{"compound": "Ni₃Sn₄(201̄)/Ag₂BaS₂(0001)", "method": "ML-r2SCAN+rVV10 with HSE06 band edges", "remark": "this method failed a lab check", "n-type SBH [eV]": 0.62}
{"compound": "rhombohedral lithium nickel oxide (Li₂Ni₃₁O₃₂)", "space_group": "R3̄m", "system": "(0001) surface", "method": "ML-r2SCAN+U", "surface energy γ [J/m2]": 1.30}